melt-quenched amorphous hafnium yttrium aluminum titanium oxide (Y/(Hf+Y+Al+Ti) = 0.36, Al/(Hf+Y+Al+Ti) = 0.12, Ti/(Hf+Y+Al+Ti) = 0.02); ML-r2SCAN meta-GGA (remark: a learned potential made the glass); static dielectric constant 18
melt-quenched amorphous N-Zr-H (29 at.% Zr and 28 at.% H, balance N, 2.522 g/cm3); ML-r2SCAN meta-GGA (remark: a learned potential made the glass); static dielectric constant 18
melt-quenched amorphous aluminum niobium hafnium silicon oxide (Nb/(Al+Nb+Hf+Si) = 0.29, Hf/(Al+Nb+Hf+Si) = 0.12, Si/(Al+Nb+Hf+Si) = 0.07); ML-r2SCAN meta-GGA (remark: a learned potential made the glass); static dielectric constant 13
amorphous Fe62Al28Ta10 oxide; ML-r2SCAN meta-GGA (remark: a learned potential made the glass); static dielectric constant 14
amorphous Hf84Si11Zr5 oxide; ML-r2SCAN meta-GGA (remark: a learned potential made the glass); static dielectric constant 17
melt-quenched amorphous silicon lanthanum zirconium oxide (La/(Si+La+Zr) = 0.24, Zr/(Si+La+Zr) = 0.08); ML-r2SCAN meta-GGA (remark: a learned potential made the glass); static dielectric constant 9
amorphous Sb63Zn31Ga6 oxide; ML-r2SCAN meta-GGA (remark: a learned potential made the glass); static dielectric constant 14
melt-quenched amorphous zirconium lanthanum oxide (La/(Zr+La) = 0.41); ML-r2SCAN meta-GGA (remark: a learned potential made the glass); static dielectric constant 25
amorphous Zn56W44 oxide; ML-r2SCAN meta-GGA (remark: a learned potential made the glass); static dielectric constant 11
melt-quenched amorphous AlScSiON (18.3 at.% Al, 14.3 at.% Sc, 10.9 at.% Si, 28.3 at.% O and 28.3 at.% N); ML-r2SCAN meta-GGA (remark: a learned potential made the glass); static dielectric constant 13
melt-quenched amorphous tungsten silicon hafnium oxide (Si/(W+Si+Hf) = 0.29, Hf/(W+Si+Hf) = 0.13); ML-r2SCAN meta-GGA (remark: a learned potential made the glass); static dielectric constant 8
amorphous Sn35Ag42Se23; ML-r2SCAN meta-GGA (remark: a learned potential made the glass); static dielectric constant 28
melt-quenched amorphous zinc silicon oxide (Si/(Zn+Si) = 0.46); ML-r2SCAN meta-GGA (remark: a learned potential made the glass); static dielectric constant 8
amorphous Ba84Al16 oxide; ML-r2SCAN meta-GGA (remark: a learned potential made the glass); static dielectric constant 17
Zr0.41Hf0.33La0.26O0.48N0.93 glass; ML-r2SCAN meta-GGA (remark: a learned potential made the glass); static dielectric constant 28
melt-quenched amorphous TeS3; ML-r2SCAN meta-GGA (remark: a learned potential made the glass); static dielectric constant 11
melt-quenched amorphous ZrAlLuON (17.5 at.% Zr, 16.7 at.% Al, 8.6 at.% Lu, 25.7 at.% O and 31.5 at.% N); ML-r2SCAN meta-GGA (remark: a learned potential made the glass); static dielectric constant 19
amorphous Ga10Se70Zr20; ML-r2SCAN meta-GGA (remark: a learned potential made the glass); static dielectric constant 16
amorphous Si83La10Al7 oxynitride with 48% N; ML-r2SCAN meta-GGA (remark: a learned potential made the glass); static dielectric constant 9
amorphous B49Hf38Zr13 oxide; ML-r2SCAN meta-GGA (remark: a learned potential made the glass); static dielectric constant 11
melt-quenched amorphous titanium yttrium germanium oxide (Y/(Ti+Y+Ge) = 0.31, Ge/(Ti+Y+Ge) = 0.03); ML-r2SCAN meta-GGA (remark: a learned potential made the glass); static dielectric constant 25
melt-quenched amorphous Hf-Ti-O (cation ratio Hf:Ti = 66:34); ML-r2SCAN meta-GGA (remark: a learned potential made the glass); static dielectric constant 22
melt-quenched amorphous AlSiON (20.5 at.% Al, 18.2 at.% Si, 49.7 at.% O and 11.6 at.% N); ML-r2SCAN meta-GGA (remark: a learned potential made the glass); static dielectric constant 7.1
melt-quenched amorphous lutetium tantalum barium oxide (Ta/(Lu+Ta+Ba) = 0.35, Ba/(Lu+Ta+Ba) = 0.3); ML-r2SCAN meta-GGA (remark: a learned potential made the glass); static dielectric constant 15
amorphous Si83Al17 oxynitride with 21% N; ML-r2SCAN meta-GGA (remark: a learned potential made the glass); static dielectric constant 5.3
melt-quenched amorphous SiCaON (32.4 at.% Si, 3.6 at.% Ca, 55 at.% O and 9 at.% N); ML-r2SCAN meta-GGA (remark: a learned potential made the glass); static dielectric constant 5.4
melt-quenched amorphous zirconium niobium aluminum oxide (Zr0.84Nb0.14Al0.02O2.06); ML-r2SCAN meta-GGA (remark: a learned potential made the glass); static dielectric constant 24
amorphous Ta81Zr19 oxide; ML-r2SCAN meta-GGA (remark: a learned potential made the glass); static dielectric constant 20
amorphous Zn53Sn29In18 oxide; ML-r2SCAN meta-GGA (remark: a learned potential made the glass); static dielectric constant 15
melt-quenched amorphous aluminum strontium hafnium oxide (Sr/(Al+Sr+Hf) = 0.43, Hf/(Al+Sr+Hf) = 0.1); ML-r2SCAN meta-GGA (remark: a learned potential made the glass); static dielectric constant 11
melt-quenched amorphous tin zinc gallium aluminum oxide (Zn/(Sn+Zn+Ga+Al) = 0.23, Ga/(Sn+Zn+Ga+Al) = 0.23, Al/(Sn+Zn+Ga+Al) = 0.14); ML-r2SCAN meta-GGA (remark: a learned potential made the glass); static dielectric constant 13
melt-quenched amorphous IGTO (In:Ga:Sn = 68:18:14); ML-r2SCAN meta-GGA (remark: a learned potential made the glass); static dielectric constant 15